| Formula | Space group | Case | Theory | Remark | Result |
|---|---|---|---|---|---|
| Cs$_8$Tc$_4$I$_3$BrCl$_{20}$ | Pm, No. 6 | - | ML-DFT-r2SCAN | - | formation energy -1.61 eV/atom |
| P-3m1 TiSe2(0001) on Fm-3m Cu(111) | - | - | ML-r2SCAN+rVV10 | this method failed a lab check | work of separation 1.22 J/m² |
| β-Al0.25Ga1.75O3/β-Al0.5In0.5GaO3 on β-Al0.75In0.25GaO3(001) | - | - | an ML model of a dielectric-dependent hybrid + spin-orbit coupling | this method failed a lab check | electron barrier from the first layer into the second -0.22 eV |
| film of NbB on InAlAs$_2$(001) | - | - | ML-DFT-r2SCAN | - | interface energy 1.60 J/m² |
| rhombohedral Bi$_2$Te$_2$S(0001) covered by bcc W(110) | - | - | ML-r2SCAN+rVV10 with HSE06 band edges | this method failed a lab check | electron barrier -0.68 eV |
| VPt3 on diamond(111) | - | - | ML-r2SCAN with HSE06 band edges | this method failed a lab check | electron barrier 4.17 eV |
| SrYMnFeO$_6$ | R3, No. 146 | - | ML-r2SCAN+U and HSE06 | - | electronic permittivity 5.81 |
| Pd$_7$CuAs$_2$ | I4/mmm, No. 139 | - | ML-DFT-r2SCAN | - | formation energy -0.28 eV/atom |
| tetragonal SnO(001) covered by hcp Lu(10$\bar{1}$1) | - | - | ML-r2SCAN+rVV10 with HSE06 band edges | this method failed a lab check | electron barrier -0.14 eV |
| AgZn$_2$AlO$_4$ | I$\bar{4}$2m, No. 121 | - | ML-DFT-HSE06 | - | predicted band gap 2.01 eV |
| amorphous SiO$_2$/HfO$_2$ gate stack with TiO_x dipole layer | - | - | ML-DFT-r2SCAN | a learned potential made the glass; this method failed a lab check; the HfO2 is largely crystalline | threshold shift -0.090 V |
| Ti$_3$Te$_4$ | R$\bar{3}$m, No. 166 | (0001) surface | ML-r2SCAN+D3 | - | work function 4.75 eV |
| BaSr2Sb2 | P-3m1 | - | ML-HSE06 with spin-orbit coupling where it matters, averaged at 300 K, over all directions | - | mean hole mass in HSE06 0.79 mₑ |
| non-crystalline silicon lanthanum boron oxide (Si$_{0.76}$La$_{0.2}$B$_{0.04}$O$_{1.88}$) | - | - | ML-r2SCAN with HSE06's shift | a learned potential made the glass; this method failed a lab check | predicted Tauc gap 6.58 eV |
| CaAl$_2$Te$_4$ | R$\bar{3}$m, No. 166 | - | ML-r2SCAN+rVV10 | - | bulk modulus 28.1 GPa |
| NiMg$_3$Cu | P321, No. 150 | (0001) surface | ML-DFT-r2SCAN | - | work function 3.65 eV |
| NiV$_2$O$_4$(SO$_3$)$_2$ | P$\bar{1}$, No. 2 | - | ML-r2SCAN+U+rVV10 | without LO-TO splitting | highest zone-center phonon frequency 1157 cm-1 |
| cubic BP(110)/hexagonal MoTe$_2$(0001) interface | - | - | ML-r2SCAN+rVV10 with HSE06 band edges | - | valence offset (film less substrate) -0.56 eV |
| film of MgIn on SiGe(110) | - | - | ML-r2SCAN with HSE06 band edges | this method failed a lab check | electron barrier 0.77 eV |
| X1-Y$_2$SiO$_5$ | - | O vacancy (V$_{O}$), defect formation energy minimized over growth conditions | ML-r2SCAN with HSE06 band edges | further charges may be stable | formation energy with Fermi level in mid gap 0.45 eV |
| CsSbBr$_6$ | C2/m, No. 12 | (100) surface | ML-r2SCAN+rVV10 | - | surface energy 0.14 J/m2 |
| K2SiS3 | C2/m | - | ML-DFT-HSE06 | - | predicted band gap 3.94 eV |
| LuCuSe$_2$ | C2/m, No. 12 | temperature: 300 K | ML-DFT-r2SCAN | - | isotopically pure lattice thermal conductivity 2.33 W/(m K) |
| monoclinic InGa$_3$N$_4$(010) [wurtzite (11-20)]/cubic BaSe(100) interface, coincidence cell 2 | - | - | ML-r2SCAN+rVV10 with HSE06 band edges | - | valence offset (film less substrate) -0.10 eV |